Estimated by a model fitted to DFT

estimated r²SCAN+rVV10 run on bixbyite-type Pr2O3 (100) covered by body-centered cubic Mo (110) (remark: this method failed a lab check: work of separation) finished: work per unit area to separate the interface into two free surfaces = 1.63 J m-2
estimated r²SCAN+rVV10 run on Pnma YFeO3(001) on F-43m GaP(110) finished: work per unit area to separate the interface into two free surfaces = 1.67 J m-2
estimated r²SCAN+rVV10 run on K (110)/β-YF3-type YF3 (001) (remark: this method failed a lab check: a work of adhesion's change between two substrates) finished: reversible work per unit area to separate the interface into two free surfaces = 0.55 J m-2
estimated r²SCAN+rVV10 run on tetragonal BaTiO3 (100) covered by Cu3Au-type NbIr3 (100) (remark: this method failed a lab check: work of separation) finished: work per unit area to separate the interface into two free surfaces = 3.65 J m-2
estimated r²SCAN+rVV10 run on cubic GaAs (110) covered by face-centered cubic Au (100) (remark: this method failed a lab check: work of separation) finished: work per unit area to separate the interface into two free surfaces = 1.41 J m-2
estimated r²SCAN+rVV10 run on palmierite-type Sr3V2O8 (0001) covered by cubic ScPt (111) (remark: this method failed a lab check: work of separation) finished: work per unit area to separate the interface into two free surfaces = 1.35 J m-2
estimated r²SCAN+rVV10 run on face-centered cubic Pb (100) covered by hexagonal Hf5Si3 (10-10) finished: work per unit area to separate the interface into two free surfaces = 2.3 J m-2
estimated r²SCAN+rVV10 run on I4/mmm Cs2HgO2(001) on F-43m BN(110) finished: work per unit area to separate the interface into two free surfaces = 0.4 J m-2